Machine-learning estimates, not calculations

crystal & symmetry & case & functional & result \\
\hline
wurtzite GaN & - & first-neighbour pair formed by one Be atom in an interstitial position and substitutional Si on the Ga site & estimated HSE06 & pair binding energy (Si_Ga(+1) + Be_i(+2) → Si_Ga–Be_i(+3)) -0.97 eV \\
anatase TiO2 & - & vacancy on the Ti sublattice paired with an interstitial Li atom at nearest-neighbour distance & ML-estimated HSE06 & binding energy (positive if they attract) (between neutral defects) 2.5 eV \\
zinc-blende GaAs & F-43m & nearest-neighbour pair of Al on the Ga sublattice and Ga on the As sublattice & estimated HSE06 & binding energy (positive if they attract) (between neutral defects) 0.23 eV \\
ferroelectric orthorhombic HfO2 & - & La_Hf substitutional defect and a single Ni interstitial on neighbouring sites & ML-HSE06 & energy lowering upon pairing, La_Hf(-1) + Ni_i(+4) → La_Hf–Ni_i(+3) 1.11 eV \\